Estimates, from a fitted model

For each compound: ML-estimated melting temperature T_m [kelvin]; ML-estimated Young modulus [GPa]; ML-estimated formation energy [eV/atom]
PtLa3S2BrO12 = 1400 84 -2.46
CuAsS2 = 770 74 -0.27
CoBr3 = 500 23.3 -0.59
FeLi2I4 = 700 20.7 -0.98
rhombohedral Cl3GeK (No. 160) = 470 15.2 -1.48
CeCs3Br6 = 980 16.4 -2.17
NdSr2 = 1000 19.1 0.01
CuAlSiTe4 = 1100 53 -0.34
cubic ClSn (No. 225) = 480 23.3 -0.75
TiNiAg = 1400 148 -0.19
PdBr4 = 420 18.8 -0.26
Bi2Ag2TeSe3 = 990 46.8 -0.26
Cd0.91Ga0.09 = 530 47.3 0.00
TlGdTe2 = 1400 46.7 -1.16
Al2Fe = 1500 213 -0.30
NiSc2 = 1300 65 -0.38
Mg2O16Zr7 = 2400 236 -3.68
EuLaRb7I12 = 890 15.1 -1.73
Y3Rh5C2 = 1900 176 -0.69
EuBr3 = 880 28.8 -2.03
CePt2 = 2100 168 -1.05
CdLa3B3O10 = 1800 119 -3.14
CrCa4P2Br5 = 1300 44.7 -1.78
AuNa = 920 38.4 -0.28
MnAsPt = 1200 75 -0.46
HfLuC2 = 3200 312 -0.82
Cu2KBr3 = 610 21.2 -1.03
GaK = 800 20.7 -0.18
Eu2Cd2Si2PtSe9 = 1200 52 -1.07
HgBrF = 600 31.3 -1.07
CrAg2S4 = 860 31.1 -0.35
Ni2InCrNa = 1100 87 -0.07